Estimates from a network trained on simulations (not first-principles results).

Compound & Space group & Method & Result \\
\hline
Ba4YPSe2 & P2/m & ML-r²SCAN+rVV10 & electronic density of states at the Fermi level N(E$_{F}$) 0.495 per eV per atom \\
Pt$_{3}$InTe$_{2}$ & I4/mmm, tetragonal & ML-r2SCAN meta-GGA & bulk modulus under hydrostatic loading 91 GPa \\
Ca7Ga3S2 & Cmmm & ML-DFT (PBEsol) & Young's modulus of elasticity 62 GPa \\
Ga$_{5}$Ni$_{6}$IrPt$_{2}$ & Pm, monoclinic & ML-r2SCAN meta-GGA & ⟨ε$_{2}$^inter⟩ (800–2500 nm) 44.5 \\